Estimated by a model fitted to DFT

Re(0001) on Nb2O5(100) (B-type pentoxide structure) by surrogate r2SCAN+rVV10 (remark: this method failed a lab check: a work of adhesion's change between two substrates) -> work of separation (WoS) 1.5 J/m2
P63/mmc NbSe2(0001) on P-62m CaAgAs(0001) by surrogate r2SCAN+rVV10 (remark: this method failed a lab check: work of separation) -> work of interfacial separation 0.9 J/m2
Ti(0001) coating on NbSi<sub>2</sub>(11−21) by surrogate r2SCAN+rVV10 (remark: this method has passed no lab check, and failed one on pairs that react) -> work of separation (WoS) 4.4 J/m2
cubic CaF<sub>2</sub>(110)/PbFCl-type NdSF(001) junction by surrogate r2SCAN+rVV10 -> work of interfacial separation 0.6 J/m2
B2 YAg(100)/tetragonal NbPd<sub>3</sub>(101) junction by surrogate r2SCAN+rVV10 -> work of interfacial separation 3.7 J/m2
cubic Yb(100)/α-MoGe<sub>2</sub>(101) junction by surrogate r2SCAN+rVV10 -> work of interfacial separation 2.6 J/m2
hexagonal VB<sub>2</sub>(10-12)/orthorhombic Rb<sub>2</sub>P<sub>3</sub>(111) junction by surrogate r2SCAN+rVV10 (remark: this method failed a lab check: work of separation) -> work of interfacial separation 1.5 J/m2
trigonal Pr<sub>2</sub>O<sub>2</sub>S(0001)/monoclinic Ga<sub>2</sub>O<sub>3</sub>(100) junction by surrogate r2SCAN+rVV10 -> work of interfacial separation 0.9 J/m2
tetragonal AgLaOS(001)/rock-salt KH(110) junction by surrogate r2SCAN+rVV10 -> work of interfacial separation 1.3 J/m2
orthorhombic Nb<sub>3</sub>B<sub>4</sub>(001)/ZrSi2-type HfGe<sub>2</sub>(021) junction by surrogate r2SCAN+rVV10 -> work of interfacial separation 3.5 J/m2
R-3m KDyS2(0001) on Fm-3m Be2C(111) by surrogate r2SCAN+rVV10 -> work of interfacial separation 0.2 J/m2
Ce(001) on VN(001) (rock salt structure) by surrogate r2SCAN+rVV10 (remark: this method has passed no lab check, and failed one on pairs that react) -> work of separation (WoS) 2.5 J/m2
hexagonal MoN(10-10)/L12 ScRh<sub>3</sub>(100) junction by surrogate r2SCAN+rVV10 -> work of interfacial separation 4.6 J/m2
β-Ba<sub>2</sub>TiO<sub>4</sub>(10-1)/cuprite Cu<sub>2</sub>O(110) junction by surrogate r2SCAN+rVV10 -> work of interfacial separation 1.4 J/m2
P-3m1 La2O3(0001) on I4/mmm Sr2TiO4(001) by surrogate r2SCAN+rVV10 -> work of interfacial separation 0.7 J/m2
Pm-3m LaCd(100) on Pbam Y4C5(110) by surrogate r2SCAN+rVV10 -> work of interfacial separation 1.8 J/m2